Rough figures, taken from calculations and perturbed at random.

We report the approximate r²SCAN+rVV10 with HSE06 band edges CBO (LiB3O5 − SiO2) for LiB3O5 (210) on SiO2 (101) (P4_12_12) as 0.88 eV.
For Pnma BaI2(001) on C2/c Y2SiO5(20-1), the approximate r²SCAN+rVV10 with HSE06 band edges CBO (BaI2 − Y2SiO5) is about -1.2 eV.
According to approximate r²SCAN+rVV10 with HSE06 band edges, the CBO (InGaAs2 − MgS) for InGaAs2 (001) [zincblende (100)] on MgS (100) equals about -1.27 eV.
The approximate r²SCAN+rVV10 with HSE06 band edges result for the CBO (PbS − Bi2Te2S) of PbS (111) on Bi2Te2S (0001) is 0.82 eV.
We report the approximate r²SCAN+rVV10 with HSE06 band edges CBO (InAs − InTaO4) for InAs (110) on InTaO4 (110) as about -1.67 eV.
According to approximate r²SCAN+rVV10 with HSE06 band edges, the CBO (AgInTe2 − GaP) for AgInTe2 (110) on GaP (110) equals about -1.5 eV.
If you need the CBO (SrCuAs − BiF3) for SrCuAs (0001) on BiF3 (100), approximate r²SCAN+rVV10 with HSE06 band edges gives about -1.07 eV.
If you need the CBO (SnSe − Te) for SnSe (100) (Pnma) on Te (10-10), approximate r²SCAN+rVV10 with HSE06 band edges gives about 0.1 eV.
In approximate r²SCAN+rVV10 with HSE06 band edges, the CBO (MgB9N − CdTe) associated with MgB9N (0001) on CdTe (111)B is about 1.63 eV.
Going by approximate r²SCAN+rVV10 with HSE06 band edges, the CBO (Nd2O3 − GaAs) for P-3m1 Nd2O3(0001) on F-43m GaAs(111)B (remark: 4f levels left out) should be about 1.9 eV.
System: YF3 (010) on SiC (110) (F-43m); functional: approximate r²SCAN+rVV10 with HSE06 band edges; CBO (YF3 − SiC): about 2.76 eV.
The CBO (AlN − HfO2) obtained with approximate r²SCAN+rVV10 with HSE06 band edges for P63mc AlN(11-20) on Pbca HfO2(010) is 0.34 eV.
The approximate r²SCAN+rVV10 with HSE06 band edges CBO (Y2O3 − Lu2O3) for Y2O3 (110) on Lu2O3 (110) is about 0.07 eV.
The value we adopt for the approximate r²SCAN+rVV10 with HSE06 band edges CBO (Mg2NF − IrP3) of I41/amd Mg2NF(001) on Im-3 IrP3(100) is about 0.8 eV.
Modelling P63/mmc MoSe2(0001) on P21/c Ba3As14(011) with approximate r²SCAN+rVV10 with HSE06 band edges, one finds that the CBO (MoSe2 − Ba3As14) is about -0.65 eV.
Modelling Sb2Se3 (100) on SrBi2Ta2O9 (100) with approximate r²SCAN+rVV10 with HSE06 band edges, one finds that the CBO (Sb2Se3 − SrBi2Ta2O9) is about 0.4 eV.
